Machine-learning estimates, not calculations

Formula	Theory	Remark	Work per unit area to separate the interface into two free surfaces [J/m²]
Fm-3m Au(110) on C2/m Ni3Sn4(100)	ML-estimated r²SCAN+rVV10	-	2.68
TiSi₂(111) [Fddd]/cubic AlAs(110) stack	ML-estimated r²SCAN+rVV10	this method failed a lab check: work of separation	1.14